ML estimates (not calculations)

We ran ML-r2SCAN on a (10-1) slab of Pt2Pd3Mn2 (No. 12) and found that its work function Φ is 4.55 eV.

When a (20-21) slab of Ga3CuLa2 (No. 191) is calculated with ML-r2SCAN, the work function Φ is 3.33 eV.

We ran ML-r2SCAN on the (301) surface of ZrRuTe2 (Pmna) and found that its work function Φ is 4.53 eV.

We ran ML-r2SCAN on the (100) surface of Ta5MoCrC5 (Cmmm) and found that its work function Φ is 3.93 eV.

When a (101) slab of Fe8O (No. 139) is calculated with ML-r2SCAN, the work function Φ is 4.04 eV.

We ran ML-r2SCAN on the (110) surface of Sc2Pt5Be3 (P4/mbm) and found that its work function Φ is 4.17 eV.

When a (103) slab of Cr12Te9N20O3 (No. 47) is calculated with ML-r2SCAN, the work function Φ is 4.70 eV.

We ran ML-r2SCAN on a (101) slab of NbMg6GeAs2 (No. 129) and found that its work function Φ is 3.26 eV.

We ran ML-r2SCAN on a (130) slab of Ga3PdZr3 (No. 63) and found that its work function Φ is 4.15 eV.

We ran ML-r2SCAN on a (001) slab of ZrMgY4Dy2Li4 (No. 1) and found that its work function Φ is 3.02 eV.

We ran ML-r2SCAN on a (20-21) slab of Ca6MgBi2Te2Pt2 (No. 189) and found that its work function Φ is 3.30 eV.

We ran ML-r2SCAN+rVV10 on a (010) slab of Nb2Cu3N3S (No. 38) and found that its work function Φ is 4.90 eV.

When the (01-12) surface of Zr5Ga2Te3 (R-3m) is calculated with ML-PBEsol, the work function Φ is 4.05 eV.

When a (201) slab of Pd6WTa (No. 25) is calculated with ML-r2SCAN+rVV10, the work function Φ is 4.90 eV.

We ran ML-r2SCAN on the (10-10) surface of Lu6Ir (P-31m) and found that its work function Φ is 3.05 eV.

We ran ML-r2SCAN on a (103) slab of Ga4PtRh (No. 141) and found that its work function Φ is 4.51 eV.

When the (110) surface of Zr20Sb7TeC12 (C2/c) is calculated with ML-r2SCAN, the work function Φ is 3.85 eV.

When a (111) slab of AuNi (No. 227) is calculated with ML-r2SCAN, the work function Φ is 4.93 eV.

We ran ML-r2SCAN on the (131) surface of La3AlSe2 (C2/m) and found that its work function Φ is 3.05 eV.

We ran ML-r2SCAN+rVV10 on a (40-1) slab of In5La14Te6Se3 (No. 12) and found that its work function Φ is 3.24 eV.

When a (110) slab of CuHf (No. 63) is calculated with ML-r2SCAN, the work function Φ is 3.82 eV.

When a (331) slab of GaCuCoTa (No. 216) is calculated with ML-r2SCAN, the work function Φ is 4.62 eV.

When a (11-20) slab of Al3CuHf2 (No. 194) is calculated with ML-r2SCAN, the work function Φ is 4.29 eV.

When the (0001) surface of MnCr2TiSe6 (P-31m) is calculated with ML-r2SCAN, the work function Φ is 4.48 eV.

We ran ML-r2SCAN on the (001) surface of Ba11Sr3 (Immm) and found that its work function Φ is 2.30 eV.

When the (111) surface of MnFe5B3 (Pna21) is calculated with ML-PBEsol, the work function Φ is 4.55 eV.

When the (010) surface of MoSnS (Pca21) is calculated with ML-r2SCAN, the work function Φ is 4.52 eV.

We ran ML-r2SCAN on a (20-1) slab of TiSc6N2 (No. 12) and found that its work function Φ is 4.02 eV.

We ran ML-r2SCAN on the (101) surface of Ba5Nb5O14 (P2/m) and found that its work function Φ is 2.21 eV.

We ran ML-r2SCAN on the (0001) surface of Sb3Al (P63/mmc) and found that its work function Φ is 4.59 eV.

We ran ML-r2SCAN on a (110) slab of CuCo2Ge (No. 139) and found that its work function Φ is 4.54 eV.

When a (112) slab of MoSn2Ga2Ta14 (No. 139) is calculated with ML-r2SCAN, the work function Φ is 3.96 eV.